A fitted model's guesses for known or invented materials (not calculations):

At the ML-r2SCAN+rVV10 level, amorphous Si56Na31Mg13 oxide (remark: a learned potential made the glass) shows a density of 2.43 g/cm³.